{"formula": "VAu2/GaAs(100) Schottky contact", "xc": "ML-DFT-r2SCAN", "interfacial energy γ [J/m2]": 0.79}
{"formula": "Yb/InGaAs2(001) Schottky contact", "xc": "ML-DFT-r2SCAN", "interfacial energy γ [J/m2]": -2.97}
{"formula": "W2B/GaAs(100) Schottky contact", "xc": "ML-DFT-r2SCAN", "interfacial energy γ [J/m2]": 2.08}
{"formula": "YZn3/Si(111) Schottky contact", "xc": "ML-DFT-r2SCAN", "interfacial energy γ [J/m2]": 0.45}
{"formula": "Sr/c-BN(001) Schottky contact", "xc": "ML-DFT-r2SCAN", "interfacial energy γ [J/m2]": 3.11}
{"formula": "Hf2Cu on 4H-SiC(000-1)", "xc": "ML-DFT-r2SCAN", "interfacial energy γ [J/m2]": 0.98}
{"formula": "MgAg/GaP(100) Schottky contact", "xc": "ML-DFT-r2SCAN", "interfacial energy γ [J/m2]": 0.56}
{"formula": "TiIr3/AlSb(001) Schottky contact", "xc": "ML-DFT-r2SCAN", "interfacial energy γ [J/m2]": 0.59}